Surrogate-model predictions for materials that may not exist:

ML-r2SCAN+U run on magnesium tungsten oxide Mg2W3O8 [P63mc, no. 186], (10-10) surface plane, from the bulk band edges finished: ionization energy = 6.03 eV
ML-r2SCAN+rVV10 run on mercury zinc iodide HgZnI2 [I-4m2, no. 119], (001) surface plane finished: γ_surf = 0.13 J/m^2
ML-HSE06 run on CrMn2Si6 [C222], (201) surface, from the bulk band edges finished: ionization energy = 4.77 eV
ML-r2SCAN run on Ba-Ir-Ga compound Ba3Ir2Ga [P21/c, no. 14], (100) surface plane finished: E_vac − EF = 2.20 eV
ML-r2SCAN with HSE06 band edges run on Ba2B4Se13 [P21/c, no. 14], As at the Se position (As_Se) (remark: further charges may be stable) finished: acceptor ionization energy (0/−1) = 0.78 eV
ML-r2SCAN+rVV10 run on Ni (111)/1L BiOBr finished: work of adhesion W_adh for rigid separation = 0.53 J/m^2
ML-r2SCAN+rVV10 run on tungsten lithium selenide W17Li3Se38 [Imm2, no. 44] finished: formation enthalpy = -0.59 eV per atom
ML-r2SCAN run on amorphous In–Ti–O (27.7 at.% In, 10.2 at.% Ti and 62 at.% O) (remark: a learned potential made the glass) finished: dielectric constant κ (static) = 19.4
ML-HSE06 run on C36H34O2 [P-1] finished: estimated band-gap energy = 3.07 eV
ML-r2SCAN run on La [P63/mmc, no. 194], strontium dissolved at low concentration finished: enthalpy of dissolution of the solute from its elemental form = 0.42 eV
ML-r2SCAN run on Ni-Ir-Au compound NiIrAu6 [C2/m, no. 12] finished: free-carrier plasma frequency = 4.21 eV
an ML model of a learned potential run on amorphous S51Mg34Sr15 oxide finished: mass density = 3.23 g/cm3
ML-r2SCAN run on Mg2MnGe2O7 [P-421m, no. 113], (100) surface plane finished: ionization energy = 5.61 eV
ML-PBEsol run on Zr8Pd9Sn7 [C2/m] finished: shear modulus μ = 54 GPa
ML-r2SCAN run on magnesium niobium sulfide Mg3NbS4 [P-43m, no. 215], for T = 300 K finished: lattice thermal conductivity κ_pure of isotopically pure material = 7.2 W/(m K)
an ML model of a dielectric-dependent hybrid + SOC run on PbHfO3/KTaxNb1−xO3 (x = 0.5) heterostructure grown on Ba0.5Sr0.5HfO3(001) (remark: this method failed a lab check) finished: conduction band offset (KTa0.5Nb0.5O3 relative to PbHfO3) = -0.95 eV